At the ML-r2SCAN level, F6 Ga1 Tm1 (Fm-3m) shows a hole mass of 4.1 m_e. According to ML-r2SCAN+rVV10, C4H16B10 (C2/c) has a hole mass of 7.1 m_e. At the ML-r2SCAN level, Sn2Te2RuPt2S2 (P1) shows a hole mass of 0.39 m_e. According to ML-r2SCAN+rVV10, Pb2 Se3 Sr1 (Immm) has a hole mass of 0.312 m_e. At the ML-r2SCAN level, Cu2 Nd1 O8 P1 Sr2 (P-3m1) shows a hole mass of 2.93 m_e. According to ML-r2SCAN+rVV10, Rb2NaNbSe4 (I-42m) has a hole mass of 1.59 m_e. At the ML-r2SCAN level, K3 O3 Ru1 (P42/mnm) shows a hole mass of 37 m_e. According to ML-r2SCAN+rVV10, Bi2 F1 La1 O4 (P4/mmm) has a hole mass of 1.33 m_e.